Compound  Space group  System  Theory  Ionization potential [eV]
Ca2Nb2O7  Cmc21  (010) surface, from the bulk band edges  ML-r²SCAN  7.02